These calculated values have been blurred a little, so none is exact

orthorhombic hafnium oxide (No. 29), N–N complex (N_O–N_O) | approximate HSE | binding energy of the complex for N_O⁰ + N_O¹⁺ → (N_O-N_O)¹⁺ (isolated defects minus complex): 2.03 eV
low quartz (silica), B–B complex (B_Si–B_Si) | approximate HSE (remark: the host may rearrange around B_Si–B_Si(0)) | binding energy of the complex for B_Si⁰ + B_Si⁰ → (B_Si-B_Si)⁰ (isolated defects minus complex): 1.85 eV